Surrogate-model predictions

## m-hafnium oxide, F-Be pair (F_i–Be_Hf)
surrogate HSE06 hybrid DFT results
binding energy Eb (positive means attraction) for Be_Hf^{2-} + F_i^{-} -> (Be_Hf–F_i)^{3-}: 0.06 eV